Estimated by a model fitted to DFT

We ran estimated r2SCAN+rVV10 on P-6m2 ZrTe(10-10) on Im-3m Ir3Ge7(110) and found that its work of separation is 1 J/m².
When Fm-3m NaCl(110) on I41/amd TiO2(112) is calculated with estimated r2SCAN+rVV10, the work of separation is 0.3 J/m².
We ran estimated r2SCAN+rVV10 on cubic BaMoO3 (100)/orthorhombic ScAlN2 (010) [wurtzite (10-10)] (remark: this method failed a lab check: work of separation) and found that its work of separation is 2.4 J/m².
We ran estimated r2SCAN+rVV10 on hexagonal Ti (0001)/orthorhombic CoGe2 (111) and found that its work of separation is 4 J/m².
When orthorhombic Sr2Si (100)/SiO2 (001) [P41212] is calculated with estimated r2SCAN+rVV10, the work of separation is 3.1 J/m².
We ran estimated r2SCAN+rVV10 on cubic HfMo2 (110)/hexagonal Nb2GaC (0001) and found that its work of separation is 4.6 J/m².
When cubic HfB12 (100)/orthorhombic MgSiN2 (010) is calculated with estimated r2SCAN+rVV10 (remark: this method failed a lab check: work of separation), the work of separation is 3.7 J/m².
We ran estimated r2SCAN+rVV10 on Fe(110) on HfSi2(101) (C49 structure) (remark: this method has passed no lab check, and failed one on pairs that react) and found that its work of separation is 4.4 J/m².
We ran estimated r2SCAN+rVV10 on hexagonal YGa2 (10-11)/cubic Cu (111) and found that its work of separation is 2.6 J/m².
When orthorhombic HfGe2 (010)/cubic Bi2Ir2O7 (100) is calculated with estimated r2SCAN+rVV10, the work of separation is 3 J/m².
When orthorhombic Cu2CdSiSe4 (110)/tetragonal NbBO4 (100) is calculated with estimated r2SCAN+rVV10, the work of separation is 0.5 J/m².
When P-6m2 ZrTe(10-10) on Fm-3m LuS(100) is calculated with estimated r2SCAN+rVV10, the work of separation is 1.2 J/m².
We ran estimated r2SCAN+rVV10 on tetragonal YSi2 (103)/tetragonal MnIr (101) and found that its work of separation is 3.1 J/m².
When AgMg (110) on a Ta2B (101) substrate is calculated with estimated r2SCAN+rVV10 (remark: this method has passed no lab check, and failed one on pairs that react), the work of separation is 2.8 J/m².
We ran estimated r2SCAN+rVV10 on P42/mnm V8N(110) on I-42m Cu2ZnSiTe4(001) (remark: this method failed a lab check: work of separation) and found that its work of separation is 2.5 J/m².
When cubic ErMg (111)/cubic CoGa (111) is calculated with estimated r2SCAN+rVV10, the work of separation is 3.7 J/m².
When hexagonal Ni3N (0001)/orthorhombic Rb2Se3 (110) is calculated with estimated r2SCAN+rVV10 (remark: this method failed a lab check: work of separation), the work of separation is 1.2 J/m².
When P6422 TaSi2(10-10) on Fm-3m K2PtCl6(100) is calculated with estimated r2SCAN+rVV10 (remark: this method failed a lab check: work of separation), the work of separation is 0.8 J/m².
When cubic TaIr3 (111)/cubic ThO2 (111) is calculated with estimated r2SCAN+rVV10 (remark: this method failed a lab check: work of separation), the work of separation is 1.5 J/m².
We ran estimated r2SCAN+rVV10 on Fd-3m NdPt2(111) on P6/mmm ThNi2(10-11) and found that its work of separation is 3.3 J/m².
We ran estimated r2SCAN+rVV10 on tetragonal V3S (110)/monoclinic LuNbO4 (110) (remark: this method failed a lab check: work of separation) and found that its work of separation is 1.5 J/m².
We ran estimated r2SCAN+rVV10 on orthorhombic BaGeO3 (001)/orthorhombic PtF4 (100) and found that its work of separation is 1 J/m².
When F-43m ZnSe(111)B on F-43m GaAs(111)A is calculated with estimated r2SCAN+rVV10, the work of separation is 1.7 J/m².
We ran estimated r2SCAN+rVV10 on orthorhombic V6Si5 (011)/hexagonal Nb2AlC (10-10) and found that its work of separation is 2.7 J/m².
We ran estimated r2SCAN+rVV10 on orthorhombic CoB (210)/hexagonal Ta2GaC (0001) and found that its work of separation is 5.5 J/m².
When tetragonal CrO2 (100)/monoclinic LuNbO4 (010) is calculated with estimated r2SCAN+rVV10 (remark: this method failed a lab check: work of separation), the work of separation is 1 J/m².
We ran estimated r2SCAN+rVV10 on Pnma CuSbS2(100) on I4/mmm Dy2O2Te(102) and found that its work of separation is 0.8 J/m².
We ran estimated r2SCAN+rVV10 on cubic SrHg (111)/hexagonal TaS2 (0001) and found that its work of separation is 1.8 J/m².
When cubic RuAl (100)/orthorhombic BaMgF4 (010) is calculated with estimated r2SCAN+rVV10 (remark: this method failed a lab check: work of separation), the work of separation is 0.7 J/m².
We ran estimated r2SCAN+rVV10 on tetragonal MoSi2 (001)/hexagonal TaB2 (10-12) and found that its work of separation is 3.9 J/m².
We ran estimated r2SCAN+rVV10 on InSe (0001) [P63/mmc]/cubic BeS (111)B and found that its work of separation is 0.4 J/m².
We ran estimated r2SCAN+rVV10 on cubic Nb (110)/orthorhombic MgB4 (100) (remark: this method failed a lab check: work of separation) and found that its work of separation is 3.2 J/m².